Estimates for ideal, clean interfaces

{"compound": "tetragonal Nb5Ge3 (110) deposited on orthorhombic GdAlO3 (001)", "method": "estimated r²SCAN+rVV10", "remark": "this method failed a lab check: work of separation", "work per unit area to separate the interface into two free surfaces [J m⁻²]": 1.81}
{"compound": "orthorhombic TaVO5 (100) deposited on orthorhombic GeS (100)", "method": "estimated r²SCAN+rVV10", "work per unit area to separate the interface into two free surfaces [J m⁻²]": 0.18}